Surrogate-model predictions

ML-r2SCAN+rVV10 run on tetragonal WB(001)/tetragonal CdSnAs2(100) (remark: this method failed a lab check: work of separation) finished: interface separation energy = 1.6 J m⁻²
ML-r2SCAN+rVV10 run on Au(001) on LaScO3(010) (orthorhombic perovskite structure) (remark: this method failed a lab check: a work of adhesion's change between two substrates) finished: work of interfacial separation per unit area = 1.2 J m⁻²
ML-r2SCAN+rVV10 run on cubic FeCo(110)/orthorhombic Ag2BaSnS4(001) (remark: this method failed a lab check: work of separation) finished: interface separation energy = 1.8 J m⁻²
ML-r2SCAN+rVV10 run on Sc(0001)/WC-terminated W2C(110) (ζ-Fe2N structure) interface (remark: this method has passed no lab check, and failed one on pairs that react) finished: work of interfacial separation per unit area = 4.4 J m⁻²
ML-r2SCAN+rVV10 run on Pm-3m ZrRu(110) on P4/mcc TaTe4(100) finished: interface separation energy = 1.7 J m⁻²
ML-r2SCAN+rVV10 run on TaN(10-11) [P-6m2]/tetragonal MnPd(110) finished: interface separation energy = 3.7 J m⁻²
ML-r2SCAN+rVV10 run on Fm-3m NdSe(100) on I4/m Hf5Te4(110) finished: interface separation energy = 0.9 J m⁻²
ML-r2SCAN+rVV10 run on cubic SrMg(111)/CsCl-type YbIn(111) finished: interface separation energy = 2 J m⁻²
ML-r2SCAN+rVV10 run on tetragonal Ni2B(101)/trigonal La2O2S(01-11) (remark: this method failed a lab check: work of separation) finished: interface separation energy = 1.8 J m⁻²
ML-r2SCAN+rVV10 run on hexagonal NiSb(10-11)/cubic TiRu(100) finished: interface separation energy = 4 J m⁻²
ML-r2SCAN+rVV10 run on P4/mmm MnPt(101) on P6/mmm SrPd5(0001) finished: interface separation energy = 3.7 J m⁻²
ML-r2SCAN+rVV10 run on rutile IrO2(100)/orthorhombic YAlO3(001) (remark: this method failed a lab check: work of separation) finished: interface separation energy = 3.5 J m⁻²
ML-r2SCAN+rVV10 run on P-6m2 TaN(11-20) on Pbcn MgNb2O6(010) (remark: this method failed a lab check: work of separation) finished: interface separation energy = 3 J m⁻²
ML-r2SCAN+rVV10 run on Nb(110)/Ta-terminated Ta2N(10−11) (ε-Fe2N structure) interface (remark: this method has passed no lab check, and failed one on pairs that react) finished: work of interfacial separation per unit area = 4.5 J m⁻²
ML-r2SCAN+rVV10 run on 413 MAX phase AlTi4N3(0001)/orthorhombic TiGe2(010) finished: interface separation energy = 4.3 J m⁻²
ML-r2SCAN+rVV10 run on TiSi2(021) [Cmcm]/tetragonal Y2BiO2(101) finished: interface separation energy = 1.4 J m⁻²